All values below are estimates from a machine-learned model of what the named method would give, not calculations or measurements. Some random noise has been added.

For the F_i defect held at a vacant site bordered by three Be in substitutional positions in silicon, the surrogate HSE trapping energy (energy released when the neutral cluster binds one more neutral interstitial) is about 3.73 eV.
The short answer is that the surrogate r²SCAN+rVV10 relaxed adhesion energy (work per area to split the interface, minimized over which surface keeps the impurity) for Rh(111) deposited over carbon at 0.80 monolayer coverage on Si-terminated La2SiO5(010) (remark: this method failed a lab check: a work of adhesion's change between two substrates) is 0.75 J/m^2.
For interstitial niobium held at the vacancy-centred Se3V cluster in elemental silicon-I (remark: all defects neutral), we find the surrogate HSE interstitial trapping energy to be about 1.7 eV.
In the surrogate r²SCAN description of NiAl(110) deposited over chlorine at 6.3 atoms per nm² on YB2(10-11) (remark: not checked against measurements), the work of adhesion (energy per area to part the interface into relaxed surfaces, leaving the impurity where the energy is lower) is 0.1 J/m^2.
For the trapping energy (energy released when the neutral cluster binds one more neutral interstitial) of a single In2V defect in diamond cubic Si (No. 227) with the Ti_i defect attached, surrogate HSE yields 2.0 eV.
The surrogate r²SCAN value of the dopant segregation energy (positive if the dopant prefers the semiconductor interior to every interface site) for a substitutional germanium atom at the boundary between Si(111) and a film of Zr (remark: an idealized interface) is -0.35 eV.
Here the dopant segregation energy (positive if the dopant prefers the semiconductor interior to every interface site) for the AuSn/Si(110) heterointerface hosting zirconium at an interstitial site (remark: an idealized interface) is given by surrogate r²SCAN as about -2.9 eV.
Question: For Bi_Te–Se_Te in TeZn, what is the binding energy E_b for neutral defects (isolated defects minus complex) in surrogate HSE? Answer: about 0.01 eV.
The binding energy of the complex for neutral defects (energy cost of separating the pair) for the complex formed by a P-on-Si substitution and a Li-on-Si substitution in zinc-blende Si0.5Ge0.5 (an ordered alloy), according to surrogate HSE, is 1.1 eV.
With surrogate r²SCAN, the dopant segregation energy (positive if the dopant prefers the semiconductor interior to every interface site) for zinc substituting for Si at the TaGe2 (CrSi2 type)/Si(001) interface (remark: an idealized interface) is -2.0 eV.
The surrogate HSE functional places the total binding energy (energy released on assembling the neutral cluster from isolated neutral defects) for the B3SbV complex in α-germanium at 2.21 eV.
For a system consisting of Pd on Si's site next to Y on Si's site in diamond cubic Si (Fd-3m), the surrogate HSE binding energy E$_{b}$ for neutral pair from neutral constituents (energy cost of separating the pair) is about 2.1 eV.
With surrogate HSE, the pairing energy for neutral defects (positive if bound) for Pt on Si's site next to interstitial Ta in diamond cubic Si (Fd-3m) is 2.1 eV.
